Surrogate-model predictions

Task: estimate the estimated HSE result for a nitrogen interstitial complexed with a vacancy on the oxygen sublattice (N_{i}–V_{O}) in m-HfO2 (remark: shallow levels aren't counted).
Answer: transition level above valence band (+4/+3) 1.29 eV

Q: What does ML-HSE give for tellurium at the carbon position complexed with nitrogen at the carbon position (TeC–NC) in 4H-SiC?
A: The binding energy (positive if they attract) (between neutral defects) is 0.52 eV.